Estimates, from a fitted model

For each compound: ML-estimated incompressibility [gigapascals]; ML-estimated characteristic Debye temperature [K]; ML-estimated volume per atom V₀ [Å³]; ML-estimated enthalpy of formation from the elements [eV/atom]
Fe0.9Al1.1O3 | 209, 713, 9.7, -2.63
Mo3Sb6.06Te0.94 | 112, 281, 22, -0.15
BaTi4O9 | 137, 527, 12.0, -3.35
LaTm4PO10 | 152, 413, 13.4, -3.75
Mn1.896Al0.8Co4.424W0.88 | 188, 395, 12.3, -0.17
YTaTe4 | 33.7, 167, 30, -0.85
HfZrPbC | 146, 302, 17.8, -0.78
AlI | 17.5, 172, 33, -0.49
AgTeO3 | 71, 286, 13.8, -0.87
ErGeRu2C | 173, 319, 14.9, -0.53
MgPt2P | 160, 243, 15.1, -0.72
LuZn7O12 (C2/m, monoclinic) | 147, 410, 11.4, -1.64
BiSb | 37.0, 154, 33, -0.03
Sn0.66Co0.34O2 | 185, 499, 11.1, -1.61
Gd2Se3O12 | 58, 298, 14.7, -1.79
TaFe4AsO11 | 145, 461, 12.0, -1.93